ML-HSE06 gives Ca4SnO6 (R-3c, No. 167) a high-frequency dielectric constant of 3.5.
ML-r2SCAN predicts that Ti7TeO16 (Pc, No. 7) has a high-frequency dielectric constant of 6.3.
ML-r2SCAN predicts that Na2SiSe2 (Cmc21, No. 36) has a high-frequency dielectric constant of 5.3.
ML-r2SCAN+U and HSE06 gives Hf3TcI4F6 (Cm, No. 8) a high-frequency dielectric constant of 4.7.
ML-r2SCAN and r2SCAN+rVV10 gives Al2Se2S (C2/m, No. 12) a high-frequency dielectric constant of 5.2.
ML-HSE06 gives MnHPO3·H2O (Cc, No. 9) a high-frequency dielectric constant of 2.5.
ML-HSE06 predicts that Sr2V2Fe4CuO14 (P-1) has a high-frequency dielectric constant of 4.2.
ML-HSE06 predicts that CaGaIO6 (P-31c) has a high-frequency dielectric constant of 3.2.
ML-HSE06 predicts that CsNbAgCl2O10 (P-1) has a high-frequency dielectric constant of 2.9.
ML-HSE06 gives Tb2GdAtSe3I2 (Imma, No. 74) a high-frequency dielectric constant of 5.0.
ML-r2SCAN+U gives Ca3Co6As8Pb3O32 (P21/c, No. 14) a high-frequency dielectric constant of 3.8.
ML-r2SCAN and r2SCAN+rVV10 predicts that CaZnS2 (I-42d) has a high-frequency dielectric constant of 4.5.
ML-r2SCAN and HSE06 gives PdInF6 (P-1) a high-frequency dielectric constant of 2.8.
ML-r2SCAN gives Li2AcAlSe4 (C2, No. 5) an electronic dielectric permittivity εel (r2SCAN meta-GGA) of 5.4.
ML-HSE06 gives synchysite-(Ce) (CaCe(CO3)2F) a high-frequency dielectric constant of 2.8.
ML-PBEsol+U gives MgCoCuO3 (C2, No. 5) a high-frequency dielectric constant of 7.1.
ML-r2SCAN predicts that SrRuMoO6 (P-1, No. 2) has an electronic dielectric permittivity εel (r2SCAN meta-GGA) of 5.8.
ML-r2SCAN predicts that Ba3AlO4F (I4/mcm, No. 140) has a high-frequency dielectric constant of 3.5.
ML-HSE06 predicts that Cs3MgFe2O8 (I4mm, No. 107) has a high-frequency dielectric constant of 3.3.
ML-r2SCAN predicts that LiUO2(AsO4) (P-1, No. 2) has a high-frequency dielectric constant of 3.2.
ML-r2SCAN predicts that Sm2ThPtS7 (I41md) has an electronic dielectric permittivity εel (r2SCAN meta-GGA) of 9.
ML-HSE06 predicts that Ca2VN3 (Cmc21, No. 36) has a high-frequency dielectric constant of 5.4.
ML-HSE06 gives RbCl·H2O (Pmm2, No. 25) a high-frequency dielectric constant of 2.2.
ML-r2SCAN gives RbCuS (I41md, No. 109) an electronic dielectric permittivity εel (r2SCAN meta-GGA) of 4.3.